Estimates from a network trained on simulations for known or invented materials (not first-principles results):

crystal & space group & system & method & remark & result \\
\hline
C$_{23}$H$_{14}$N$_{2}$ & P2$_{1}$, monoclinic & - & ML-r²SCAN & - & vib. free energy (298 K) 191 meV atom⁻¹ \\
BaCa6Te3S2O20 & R3m & - & ML-r²SCAN & - & VB1–VB2 splitting 0.020 eV \\
amorphous Hf70Se20In10 oxide & - & - & ML-r²SCAN+rVV10 & a learned potential made the glass & average cation coordination number 5.87 \\
EuCrO3Cl & C2/m & - & ML-r²SCAN & - & net spin moment 1.369 Bohr magnetons per atom \\
TiMn5 & Cmmm & - & ML-r²SCAN & - & CIELAB lightness 75.5 \\
In$_{2}$SiSe & I-42d, tetragonal & vacancy on the Se sublattice, in the growth limit that most favours this defect & ML-r²SCAN+rVV10 with HSE06 band edges & further charges may be stable & defect formation energy at the valence band maximum (q = +2) 0.88 eV \\
CdAg$_{2}$SiSe$_{3}$S & Cm, monoclinic & substitutional Li on the Cd site & ML-r²SCAN+rVV10, against HSE06's band edges & - & depth of the deepest CTL from the closest band edge 0.206 eV \\
BaSiSb2 & I4/mcm & - & ML-r²SCAN & - & electronic DOS g(E$_{F}$) 0.138 per eV per atom \\